Within ML-r2SCAN, a crystalline HfTaN₂ gate on a-ZrO₂ (remark: a learned potential made the glass) is found to have a unrelaxed work of separation of 1.41 J/m². Within ML-r2SCAN, a FeNb gate on a-HfSiO₄, with 4.5 O/nm² at the interface (remark: a learned potential made the glass) is found to have a unrelaxed work of separation of 1.90 J/m².